Estimates for ideal, clean interfaces

{"compound": "Fm-3m Au(100) on Fm-3m HoTe(100)", "method": "ML-estimated r2SCAN+rVV10", "work of separation [J/m²]": 1.85}
{"compound": "Pm-3n Nb3Sn(100)/C222_1 Y3TaO7(010) junction", "method": "ML-estimated r2SCAN+rVV10", "remark": "this method failed a lab check: work of separation", "work of separation [J/m²]": 1.67}
{"compound": "Pm-3m LaZn(110)/Pm-3m HoTl(110) junction", "method": "ML-estimated r2SCAN+rVV10", "work of separation [J/m²]": 2.07}
{"compound": "P63/mmc Tm(10-11) on P-3m1 SrZn2P2(0001)", "method": "ML-estimated r2SCAN+rVV10", "remark": "this method failed a lab check: work of separation", "work of separation [J/m²]": 2.31}
{"compound": "R-3c GaF3(01-12)/Cmc2_1 Si2N2O(110) junction", "method": "ML-estimated r2SCAN+rVV10", "work of separation [J/m²]": 1.9}
{"compound": "Cmcm ScGe2(010) on P4/nmm BiOCl(001)", "method": "ML-estimated r2SCAN+rVV10", "remark": "this method failed a lab check: work of separation", "work of separation [J/m²]": 1.08}
{"compound": "Im-3m Fe(100)/Fm-3m CaF2(111) junction", "method": "ML-estimated r2SCAN+rVV10", "remark": "this method failed a lab check: work of separation", "work of separation [J/m²]": 0.49}
{"compound": "P2_13 CoSi(100)/Pca2_1 PtGeSe(010) junction", "method": "ML-estimated r2SCAN+rVV10", "remark": "this method failed a lab check: work of separation", "work of separation [J/m²]": 1.76}